Machine-learning estimates, not calculations

{"formula": "cubic Mo3Ga(110) grown on trigonal GeO2(10-11)", "xc": "surrogate r²SCAN+rVV10", "remark": "this method failed a lab check: work of separation", "work of separation [J/m²]": 3.15}
{"formula": "hexagonal Ti(10-10) grown on cubic Ar(110)", "xc": "surrogate r²SCAN+rVV10", "remark": "this method failed a lab check: work of separation", "work of separation [J/m²]": 0.15}
{"formula": "orthorhombic Ba2ZnAs2(110) grown on rhombohedral CaCN2(11-20)", "xc": "surrogate r²SCAN+rVV10", "work of separation [J/m²]": 0.8}
{"formula": "cubic Cu(111) grown on trigonal Ti3O(0001)", "xc": "surrogate r²SCAN+rVV10", "work of separation [J/m²]": 4.06}
{"formula": "tetragonal BaNb4O6(001) grown on cubic KH(110)", "xc": "surrogate r²SCAN+rVV10", "remark": "this method failed a lab check: work of separation", "work of separation [J/m²]": 1.65}
{"formula": "orthorhombic TlF(001) grown on orthorhombic SrZnO2(001)", "xc": "surrogate r²SCAN+rVV10", "work of separation [J/m²]": 1.38}
{"formula": "cubic FeRh(100) grown on tetragonal TlInSe2(211)", "xc": "surrogate r²SCAN+rVV10", "remark": "this method failed a lab check: work of separation", "work of separation [J/m²]": 2.33}
{"formula": "cubic TmAu(111) grown on cubic CuI(110)", "xc": "surrogate r²SCAN+rVV10", "remark": "this method failed a lab check: work of separation", "work of separation [J/m²]": 1.59}